Compound & Space group & Functional & Remark & Result \\
\hline
Ba$_{8}$MgIn$_{7}$Ag$_{8}$Au$_{16}$ & P$\bar{4}$2m & ML-r2SCAN & without LO-TO splitting & highest zone-center phonon frequency 175 cm⁻¹ \\
orthorhombic Ag$_{3}$Sn(001)/hexagonal WSe$_{2}$(0001) interface & - & ML-r2SCAN+rVV10 & this method failed a lab check & work of separation 0.44 J/m² \\